crystal, space group, method, ferromagnetic stabilization energy relative to the lowest competing magnetic order [meV per magnetic atom]
Y2ScFeGe3, No. 12, ML-DFT (r2SCAN), -62
Zn2Fe17, No. 8, ML-DFT (r2SCAN), 59